These calculated values have been blurred a little, so none is exact.

The approximate hybrid DFT (HSE06) data give the transition level ε(-2/-1) measured down from the CBM for N on O's site next to N on O's site in rutile SnO2 (P42/mnm) as about -0.68 eV.
The predicted transition level ε(0/+1) measured down from the CBM for Bi on Si's site next to Bi on Si's site in diamond cubic Si (Fd-3m), using approximate hybrid DFT (HSE06), is about 0.04 eV.
Checked the approximate hybrid DFT (HSE06) transition level ε(-1/0) measured down from the CBM for Cu on Ga's site next to Si on Ga's site in zinc-blende GaAs (F-43m) and got 0.7 eV.
The table lists the approximate hybrid DFT (HSE06) transition level ε(+1/+2) measured down from the CBM for Zn on Al's site next to a vacancy of O in α-Al2O3 (R-3c) as 7.4 eV.
[approximate hybrid DFT (HSE06)] The transition level ε(0/+1) measured down from the CBM for hafnium-site magnesium (Mg_Hf) in m-hafnium(IV) oxide (remark: the host may rearrange around Mg_Hf(+1)) is 5.39 eV.
For C on O's site next to La on Hf's site in HfO2 (Pca21), we find the approximate hybrid DFT (HSE06) transition level ε(-3/-2) measured down from the CBM to be 2.44 eV.
For a hydrogen–gallium defect pair (H_i–Ga_Sn) in rutile tin(IV) oxide (P42/mnm), we find the approximate hybrid DFT (HSE06) transition level ε(0/+1) measured down from the CBM to be about 2.2 eV.
Next is F on N's site next to Sn on Ga's site in wurtzite GaN (P63mc), where approximate hybrid DFT (HSE06) puts the transition level ε(+1/+3) measured down from the CBM at 1.7 eV.
If approximate hybrid DFT (HSE06) is used for copper in an interstitial position (Cu_i) in sapphire (aluminum(III) oxide), the resulting transition level ε(+1/+2) measured down from the CBM is about 5.4 eV.
Evaluating the transition level ε(0/+1) measured down from the CBM for a sulfur–carbon defect pair (S_Ge–C_Ge) in alpha-germanium with approximate hybrid DFT (HSE06) gives 0.49 eV.
Our approximate hybrid DFT (HSE06) estimate of the transition level ε(-3/-1) measured down from the CBM for a silicon–aluminum defect pair (Si_Hf–Al_Hf) in baddeleyite-type hafnium(IV) oxide (remark: some electrons of Al_Hf–Si_Hf(-3) may be the host's own) is about 0.95 eV.
In this work, the transition level ε(0/+1) measured down from the CBM for a hydrogen–vacancy defect pair (H_i–V_La) in rhombohedral lanthanum aluminium oxide (remark: the host may rearrange around v_La–H_i(+1); the host may rearrange around v_La–H_i(0)) at the approximate hybrid DFT (HSE06) level is about 5.4 eV.
